Estimates for ideal, clean interfaces

Task: estimate the estimated r²SCAN+rVV10 result for L21 Co₂FeAl(100) on an orthorhombic Ru₅Si₃(100) substrate.
Answer: work of separation 4.3 J/m²

Task: estimate the estimated r²SCAN+rVV10 result for hexagonal AuSn(101̄0) on a fcc Cu(110) substrate.
Answer: work of separation 2.2 J/m²

Q: What does estimated r²SCAN+rVV10 give for hexagonal LaZn₅(101̄0) on a cubic Pd₃Sn(110) substrate?
A: The work of separation is 4 J/m².

Q: What does estimated r²SCAN+rVV10 give for monoclinic Hf₂Te(001) on a cubic VN(100) substrate?
A: The work of separation is 1.5 J/m².

Q: What does estimated r²SCAN+rVV10 give for Pm-3m LaMg(110) on I4/mcm Ni2B(101)?
A: The work of separation is 3.4 J/m².

Q: What does estimated r²SCAN+rVV10 give for Os(0001)/quartz-type SiO₂(0001) (remark: this method failed a lab check: a work of adhesion's change between two substrates)?
A: The work of separation is 0.4 J/m².

Q: What does estimated r²SCAN+rVV10 give for tetragonal MoO₂(100) on a monoclinic YTaO₄(001) substrate (remark: this method failed a lab check: work of separation)?
A: The work of separation is 1.6 J/m².

Task: estimate the estimated r²SCAN+rVV10 result for V(110)/Si-terminated W₅Si₃(110) (remark: this method has passed no lab check, and failed one on pairs that react).
Answer: work of separation 4.8 J/m²

Q: What does estimated r²SCAN+rVV10 give for Cmcm TiSi2(001) on I-43d Y2C3(110)?
A: The work of separation is 2.3 J/m².

Q: What does estimated r²SCAN+rVV10 give for Fm-3m KBr(100) on F-43m NdPdBi(110)?
A: The work of separation is 0.5 J/m².

Task: estimate the estimated r²SCAN+rVV10 result for tetragonal PdHg(101) on a cubic Nb₃Ge(100) substrate.
Answer: work of separation 2.8 J/m²

Q: What does estimated r²SCAN+rVV10 give for anti-ThCr2Si2-type Gd₂BiO₂(001) on a ZrSi2-type HfGe₂(010) substrate?
A: The work of separation is 2.7 J/m².

Task: estimate the estimated r²SCAN+rVV10 result for orthorhombic BaZnF₄(010) on an anti-Ruddlesden-Popper Ca₄P₂O(110) substrate.
Answer: work of separation 0.7 J/m²

Q: What does estimated r²SCAN+rVV10 give for monoclinic Pd₇Se₂(101̄) on a tetragonal HfO₂(100) substrate (remark: this method failed a lab check: work of separation)?
A: The work of separation is 1.2 J/m².

Q: What does estimated r²SCAN+rVV10 give for body-centered tetragonal In(110) on an orthorhombic Co₂Si(101) substrate?
A: The work of separation is 2.6 J/m².

Task: estimate the estimated r²SCAN+rVV10 result for P6/mmm TaB2(10-11) on Pm-3n Nb3Pt(110).
Answer: work of separation 4.3 J/m²

Q: What does estimated r²SCAN+rVV10 give for rhombohedral MoB₂(101̄4) on a fcc Al(100) substrate?
A: The work of separation is 2.8 J/m².

Q: What does estimated r²SCAN+rVV10 give for orthorhombic Ti₆Ge₅(010) on a cubic LuRh₂(100) substrate?
A: The work of separation is 3.9 J/m².

Task: estimate the estimated r²SCAN+rVV10 result for CsCl-type NdZn(110) on a loellingite FeAs₂(010) substrate (remark: this method failed a lab check: work of separation).
Answer: work of separation 2.1 J/m²

Q: What does estimated r²SCAN+rVV10 give for tetragonal MoSi₂(101) on a rhombohedral NiS(112̄0) substrate?
A: The work of separation is 2.3 J/m².

Task: estimate the estimated r²SCAN+rVV10 result for orthorhombic CaAg(111) on a chalcopyrite AgAlTe₂(110) substrate (remark: this method failed a lab check: work of separation).
Answer: work of separation 1.1 J/m²

Q: What does estimated r²SCAN+rVV10 give for cubic Rb₂Se(110) on an orthorhombic Sc₂Se₃(001) substrate?
A: The work of separation is 0.7 J/m².

Task: estimate the estimated r²SCAN+rVV10 result for marcasite-type CuSe₂(010) on an orthorhombic OsP₂(010) substrate (remark: this method failed a lab check: work of separation).
Answer: work of separation 1.7 J/m²

Q: What does estimated r²SCAN+rVV10 give for tetragonal YSi₂(001) on a rutile IrO₂(110) substrate?
A: The work of separation is 3.4 J/m².